Predictions of a model fitted to DFT for possibly hypothetical materials (not simulated directly)

an ML model of the study of adsorption in HSE06+D4 (starting from r2SCAN's structures) run on (111)-oriented MoB surface [Cmcm] finished: energy change on hydrogen adsorption using the HSE06 hybrid functional with Grimme's D4 dispersion = -0.49 eV
ML-r2SCAN+rVV10 with HSE06 band edges run on CuZn(110) on an Al2O3(0001) (corundum structure) substrate finished: n-type Schottky barrier height = 5.04 eV
ML-r²SCAN run on SnSi5 [P4/mmm] finished: ħω_p = 3.32 eV
ML-r2SCAN+rVV10 with HSE06 band edges run on Li2AgIn2AlTe6 [I-42d], In(i), under the most favorable growth conditions for the defect (remark: further charges may be stable) finished: formation energy for EF in the middle of the band gap = 1.82 eV
ML-r2SCAN with hybrid band edges run on amorphous La0.7P0.3O1.8 on SiGe (remark: a learned potential made the glass; this method failed a lab check) finished: conduction-edge offset (La0.7P0.3O1.8 minus SiGe) = 3.00 eV
ML-r²SCAN run on CuInZrTe2O [Cmcm] finished: predicted band gap Eg = 0.06 eV
ML-r²SCAN run on amorphous IGTO (In:Ga:Sn = 81:15:4) (remark: a learned potential made the glass) finished: zero-frequency dielectric constant = 15.6
ML-HSE06 run on Cu2HfTe3 [C2/m], Gd(Cu) (remark: further charges may be stable; 4f levels left out) finished: (1+/0) charge transition level above the VBM = 0.43 eV
ML-r²SCAN run on (010)-oriented K4Ge2Se9 surface [C2/c] finished: ionization energy = 4.53 eV
ML-r2SCAN+rVV10 run on amorphous Mg45As20Te35 (remark: a learned potential made the glass) finished: E-modulus = 38.8 GPa
ML-r2SCAN with HSE06 band edges run on Mg5ZnO6 [C2/m], Rb(Mg) (remark: further charges may be stable) finished: (0/1-) charge transition level above the VBM = 1.73 eV
ML-r²SCAN run on a-BPYSiOx (B:P:Y:Si = 36:32:17:15) (remark: a learned potential made the glass) finished: zero-frequency dielectric constant = 5.78